Neural-network predictions for real and hypothetical materials

[ML-PBEsol] Ba3 Hf2 Si1 Y2 [Amm2]: phonon-limited resistivity at 300 K = 140 μΩ cm
[ML-r2SCAN] Ca1 Fe2 Ga1 [Pmma]: phonon-limited resistivity at 300 K = 32.2 μΩ cm
[ML-r2SCAN] Cr2 Fe1 V3 [P4/mmm]: phonon-limited resistivity at 300 K = 13.5 μΩ cm
[ML-r2SCAN] C3 Hf2 Zr2 [C2/c]: phonon-limited resistivity at 300 K = 21.3 μΩ cm